Machine-learning estimates, not calculations

formula & functional & remark & result \\
\hline
tetragonal manganese aluminum (001)/rhombohedral trinickel diselenide (10$\bar{1}$1) stack & ML-r2SCAN+rVV10 & - & interface separation energy 2.38 J m⁻² \\
Pca21 HfO2(100) on Fm-3m BaS(100) & ML-r2SCAN+rVV10 & - & interface separation energy 0.78 J m⁻² \\
cubic cadmium fluoride (111)/orthorhombic platinum tetrafluoride (110) stack & ML-r2SCAN+rVV10 & - & interface separation energy 0.81 J m⁻² \\
Mo(110) on KCl(110) (rock salt structure) & ML-r2SCAN+rVV10 & this method failed a lab check: a work of adhesion's change between two substrates & work of interfacial separation per unit area 0.6 J m⁻² \\
Pm-3m PdCu3(111) on C2/c CaAl4O7(100) & ML-r2SCAN+rVV10 & this method failed a lab check: work of separation & interface separation energy 0.89 J m⁻² \\
hexagonal osmium(0001)/rhombohedral calcium stannate (0001) stack & ML-r2SCAN+rVV10 & this method failed a lab check: work of separation & interface separation energy 0.62 J m⁻² \\
tetragonal Sr$_{4}$As$_{2}$O(001)/cubic ruthenium monosilicide (100) stack & ML-r2SCAN+rVV10 & - & interface separation energy 2.05 J m⁻² \\
orthorhombic titanium monoboride (001)/hexagonal Ti$_{2}$AlN(0001) stack & ML-r2SCAN+rVV10 & - & interface separation energy 4.94 J m⁻² \\